Estimated by a model fitted to DFT

GaSb (F-43m), Si_Ga + V_Ga complex in the 0 charge state, zinc-blende by surrogate r2SCAN -> rate-limiting migration barrier 1.66 eV
Y2O3 (Ia-3), mobile interstitial Si [+2], bixbyite by ML-predicted r2SCAN -> migration energy 1.78 eV
2H-WS2 (P63/mmc), As_S-Ni_W complex by estimated HSE06 (remark: shallow levels aren't counted) -> ε(0/-1) above the valence band maximum 0.46 eV
SiC (P63mc), Bi_C + V_C complex [0], 4H by ML-estimated HSE06 -> migration barrier 5.18 eV
h-BN (P63/mmc), Ta occupying one B site adjacent to Ta at a site normally held by B by estimated HSE06 (remark: shallow levels aren't counted) -> thermodynamic charge transition level (0/-1) from the valence band 4.6 eV
MgO (Fm-3m), Be on Mg's site next to Li on Mg's site by surrogate HSE06 (remark: shallow levels aren't counted) -> transition level above valence band (0/-1) 0.95 eV
baddeleyite-type HfO2, B on Hf's site next to Ba on Hf's site by estimated HSE06 (remark: shallow levels aren't counted) -> transition level below conduction band (0/-1) 4.79 eV
wurtzite GaN, substitutional yttrium on the gallium sublattice beside chlorine at a nitrogen site by ML-estimated HSE06 (remark: shallow levels aren't counted) -> transition level for +2/0 relative to the VBM 3.04 eV
Si (Fd-3m), Ba(i) with charge +2, diamond-cubic by surrogate HSE06 -> rate-limiting migration barrier 1.35 eV
CaF2 (Fm-3m), Li_Ca-W_Ca complex by estimated HSE06 (remark: shallow levels aren't counted) -> transition level below conduction band (-1/-2) 0.99 eV
rutile SnO2, Fe on interstitial sites, q = +3 by ML-estimated r2SCAN -> migration barrier 0.6 eV
germanium, Mn_i-Mn_i complex by ML-predicted HSE06 -> association energy for Mn_i(0) + Mn_i(0) → Mn_i–Mn_i(0) 0.99 eV
Si2N2O, substitutional C on the N sublattice diffusing with a N vacancy in the +2 charge state, orthorhombic by ML-estimated r2SCAN -> long-range migration barrier 3.9 eV
HfZrO4 (Pc), C on O's site next to Sr on Hf's site, an ordered alloy by ML-HSE06 (remark: shallow levels aren't counted) -> -2/-4 thermodynamic level below the CBM 1.68 eV
bixbyite In2O3 (Ia-3), nearest-neighbor pair of N replacing an O atom and B replacing an In atom by estimated HSE06 -> binding energy, neutral complex from neutral partners 0.59 eV
alpha-quartz SiO2, I_O-O_Si pair by ML-predicted HSE06 (remark: shallow levels aren't counted) -> +1/0 level, VBM-referenced 3.39 eV
InGaZnO4 (P2/m), bromine replacing an oxygen atom paired with substitutional silicon on the gallium sublattice, an ordered alloy by ML-estimated HSE06 -> Fermi-level-dependent binding energy at the valence band's top -0.85 eV
wurtzite ZnO (P63mc), single N atom replacing O directly beside substitutional Mg on the Zn site by estimated HSE06 -> binding energy (positive if they attract) (Mg_Zn(0) + N_O(0) → Mg_Zn–N_O(0)) 0.01 eV
tetragonal SrTiO3, Ni(i) carrying total charge 0 by ML-estimated HSE06 -> kinetic barrier to long-range diffusion 1.29 eV
wurtzite AlN, complex of the N vacancy and a vacancy on the N site by ML-estimated HSE06 (remark: shallow levels aren't counted) -> +1/0 thermodynamic level below the CBM 1.86 eV
YOF (R-3m), mobile interstitial Pd carrying total charge +2, rhombohedral by estimated HSE06 -> migration barrier 1.83 eV
hexagonal La2O3, N occupying one O site with the C_La substitutional defect as its nearest neighbour by ML-HSE06 (remark: shallow levels aren't counted) -> ε(0/-2) − E_V 4.1 eV
garnet Y3Al5O12, Cl_O with a neighbouring V_O in the +1 charge state by ML-predicted HSE06 -> diffusion barrier 3.71 eV
zinc-blende ZnTe, V_Zn-Be_i complex by ML-HSE06 -> reaction energy gain for v_Zn(-2) + Be_i(+2) → v_Zn–Be_i(0) 2.12 eV